compound; space group; system; method; remark; result
glassy As₁₉Si₂₁Se₆₀; -; -; ML-r2SCAN+D3; a learned potential made the glass; formation energy -0.25 eV/atom
orthorhombic Pb₅Pt₂O₁₀; C222₁; -; ML-r2SCAN; -; energy of formation -1.00 eV/atom
tetragonal RbIr₄Ge₃; P4/mmm; (001) slab; ML-r2SCAN+rVV10; -; surface energy 0.47 J/m2
thortveitite-structured Sc₂Si₂O₇(110) with a Cd(0001) overlayer; -; -; ML-r2SCAN+rVV10 with HSE06 band edges; -; electron barrier 1.62 eV